Learned estimates of DFT results (not calculations).

Crystal & Symmetry & Functional & Young's modulus (Y) [GPa] \\
\hline
calcium iridium germanide (Ca2Ir2Ge) & C2/c, #15 & ML-r²SCAN & 110 \\
Ra3Ge6O9N4 & P3, #143 & ML-r²SCAN & 95 \\
Rb4Pt6Te3S2 & Fmm2 & ML-r²SCAN+rVV10 & 34.4 \\
Ta-Mo-Ni compound Ta2MoNi3 & Pmma, #51 & ML-r²SCAN & 254 \\
Sr3ZnIrO6 & C2/c & ML-r²SCAN & 126 \\
Ti3VSi3W2 & P-4m2, #115 & ML-r²SCAN & 279 \\
potassium yttrium titanium oxide (KYTiO4) & Pmc2_1, #26 & ML-r²SCAN & 138 \\
strontium magnesium rhodium boride (SrMg2Rh2B) & P4/mmm, #123 & ML-r²SCAN & 130 \\
thorium cadmium telluride (Th10Cd3Te11) & P2_1, #4 & ML-r²SCAN+rVV10 & 82 \\
Sc-Rh-Au compound ScRhAu4 & C2/m, #12 & ML-r²SCAN & 114 \\
cerium gallium sulfide (Ce2GaS4) & Fd-3m, #227 & ML-r²SCAN & 66 \\
UPu2SbTe2 & Cmcm, #63 & ML-r²SCAN+rVV10 & 78 \\